Estimated by a model fitted to DFT

compound & space group & system & method & result \\
\hline
θ-Al2O3 & C2/m & nearest-neighbor pair of Zn at an Al site and C at an Al site & surrogate HSE06 & binding energy evaluated at mid-gap 0.81 eV \\
polar orthorhombic HfO2 & Pca21 & nearest-neighbor pair of W in place of one Hf atom and Cd replacing a Hf atom & ML-predicted HSE06 & charge-conserving binding energy for Cd_Hf(-2) + W_Hf(-4) → Cd_Hf–W_Hf(-6) -0.89 eV \\